Rough figures, taken from calculations and perturbed at random

{"compound": "zinc-blende ZnTe", "system": "complex of the Cl_Te substitutional defect and a single Cl atom replacing Te at nearest-neighbour separation", "method": "approximate HSE06", "equilibrium binding energy at the valence band's top [eV]": 0.22}
{"compound": "α-quartz SiO2", "space_group": "P3221", "system": "Ga_Si-Mg_Si pair", "method": "approximate HSE06", "transition level above valence band (0/-1) [eV]": 2.99}
{"compound": "C-type Y2O3", "system": "empty Y lattice site next to a single O vacancy", "method": "approximate HSE06", "remark": "at or just beyond a band edge in HSE06", "-3/-4 charge-state transition energy above the VBM [eV]": 6.37}
{"compound": "AlN", "system": "Ar atom at an interstitial site with charge 0, wurtzite", "method": "approximate r2SCAN", "remark": "r2SCAN's barrier changed by +0.46 eV from the smaller supercell to the larger, so it may not be converged in the cell's size", "migration enthalpy (within the (0 0 1) plane) [eV]": 1.96}
{"compound": "silicon", "system": "Sb substituting for Si next to interstitial N", "method": "approximate HSE06", "binding energy (positive if they attract) (Sb_Si(+1) + N_i(+1) → Sb_Si–N_i(+2)) [eV]": -0.04}
{"compound": "TiO2", "space_group": "P42/mnm", "system": "Mg migration by the interstitial mechanism, rutile, charge +2", "method": "approximate HSE06", "migration enthalpy (along [0 0 1]) [eV]": 0.15}
{"compound": "cubic BN", "system": "Si_B substitutional defect directly beside the Si_B substitutional defect", "method": "approximate HSE06", "transition level for +1/0 relative to the VBM [eV]": 4.38}
{"compound": "HfZrO4", "space_group": "Pc", "system": "Ti on Hf's site next to Y on Hf's site, an ordered alloy", "method": "approximate HSE06", "association energy for Ti_Hf(0) + Y_Hf(0) → Ti_Hf–Y_Hf(0) [eV]": 0.05}
{"compound": "β-Ga2O3", "system": "substitutional Al on the Ga site and N occupying one O site on neighbouring sites", "method": "approximate HSE06", "depth of the +1/0 level below the CBM [eV]": 2.95}
{"compound": "monoclinic ZrO2", "space_group": "P21/c", "system": "O vacancy directly beside the Sc-on-Zr substitution", "method": "approximate HSE06", "equilibrium binding energy at the conduction band's bottom [eV]": -0.54}
{"compound": "α-Al2O3", "space_group": "R-3c", "system": "Ca_Al-Hf_Al pair", "method": "approximate HSE06", "fixed-charge binding energy (q = +1) [eV]": 0.4}
{"compound": "wurtzite BeO", "system": "B_Be-B_Be complex", "method": "approximate HSE06", "complex binding energy for total charge -2 [eV]": 1.68}
{"compound": "orthorhombic Si2N2O", "system": "H_i defect with the P-on-Si substitution as its nearest neighbour", "method": "approximate HSE06", "transition level below conduction band (0/-2) [eV]": 1.05}
{"compound": "wurtzite GaN", "space_group": "P63mc", "system": "Cd on Ga's site next to a vacancy of N", "method": "approximate HSE06", "(+2/0) level measured from the valence band maximum [eV]": 0.32}
{"compound": "wurtzite ZnO", "system": "substitutional silver on the zinc sublattice paired with aluminum in place of one zinc atom", "method": "approximate HSE06", "+1/0 ionization level above the VBM [eV]": 1.11}
{"compound": "β-Si3N4", "system": "P on Si's site next to P on Si's site", "method": "approximate HSE06", "remark": "some electrons of P_Si–P_Si(-4) may be the host's own; P_Si–P_Si(-4) may not be converged; some electrons of P_Si(-3) may be the host's own", "fixed-charge binding energy (q = -4) [eV]": -0.35}
{"compound": "polar orthorhombic HfO2", "system": "Ta_Hf-Y_Hf pair", "method": "approximate HSE06", "remark": "some electrons of Ta_Hf–Y_Hf(-5) may be the host's own; Ta_Hf–Y_Hf(-5) may not be converged; some electrons of Ta_Hf(-4) may be the host's own", "pair binding energy (Ta_Hf(-4) + Y_Hf(-1) → Ta_Hf–Y_Hf(-5)) [eV]": -0.32}
{"compound": "4H-SiC", "system": "nearest-neighbour pair of the Ge_Si substitutional defect and one Ti atom in place of a host Si atom", "method": "approximate HSE06", "binding energy of the complex formed via Ge_Si(0) + Ti_Si(-1) → Ge_Si–Ti_Si(-1) [eV]": -0.13}
{"compound": "zinc-blende GaAs", "space_group": "F-43m", "system": "complex of In in place of one Ga atom and N at an As site", "method": "approximate HSE06", "equilibrium binding energy at the conduction band's bottom [eV]": 0.16}
{"compound": "hafnon, HfSiO4", "system": "diffusing F interstitials in charge state -1", "method": "approximate HSE06", "hopping barrier for long-range diffusion (along [0 0 1]) [eV]": 0.2}
{"compound": "rhombohedral LaAlO3", "system": "nearest-neighbor pair of Sr replacing a La atom and F on the O site", "method": "approximate HSE06", "energy gain upon F_O(+1) + Sr_La(-1) → F_O–Sr_La(0) [eV]": -0.06}
{"compound": "fluorite-type CoSi2", "system": "vacancy-mediated In_Co (V_Co partner)", "method": "approximate r2SCAN", "energy barrier for diffusion (excluding formation) (in all three dimensions) [eV]": 3.09}
{"compound": "Cu2O", "space_group": "Pn-3m", "system": "substitutional N on the O sublattice paired with N replacing an O atom", "method": "approximate HSE06", "distance of the 0/-1 level below the conduction band [eV]": 1.22}
{"compound": "MgO", "space_group": "Fm-3m", "system": "single N atom replacing O next to substitutional N on the O site", "method": "approximate HSE06", "binding energy, neutral complex from neutral partners [eV]": 0.16}
{"compound": "InGaZnO4", "space_group": "P2/m", "system": "aluminum atom occupying a gallium site paired with a missing gallium atom, an ordered alloy", "method": "approximate HSE06", "remark": "Al_Ga–v_Ga can rearrange into a lower defect; v_Ga(-2) can rearrange into a lower defect; v_Ga can rearrange into a lower defect", "fixed-charge binding energy (q = -2) [eV]": -0.16}
{"compound": "2H-MoS2", "system": "N_S-Ti_Mo pair", "method": "approximate HSE06", "-1/-2 level, VBM-referenced [eV]": 1.16}
{"compound": "C", "space_group": "Fd-3m", "system": "Sn on the C sublattice and a single C vacancy on neighbouring sites", "method": "approximate HSE06", "pair binding energy at total charge -1 [eV]": 9.49}
{"compound": "hexagonal La2O3", "system": "interstitially diffusing Sn in charge state 0", "method": "approximate r2SCAN", "migration energy (within the (0 0 1) plane) [eV]": 0.97}
{"compound": "rutile SnO2", "space_group": "P42/mnm", "system": "complex of one H atom in an interstitial position and a single F atom replacing O at nearest-neighbour separation", "method": "approximate HSE06", "binding energy (positive if they attract) (between neutral defects) [eV]": -0.19}
{"compound": "GeO2", "space_group": "P42/mnm", "system": "diffusing Au interstitials carrying total charge +1, rutile", "method": "approximate r2SCAN", "energy barrier for diffusion (excluding formation) (along [0 0 1]) [eV]": 0.21}
{"compound": "zinc-blende CdTe", "space_group": "F-43m", "system": "Ag-on-Cd substitution directly beside the Cl-on-Te substitution", "method": "approximate HSE06", "binding energy (positive if they attract) (Ag_Cd(-1) + Cl_Te(+1) → Ag_Cd–Cl_Te(0)) [eV]": 0.54}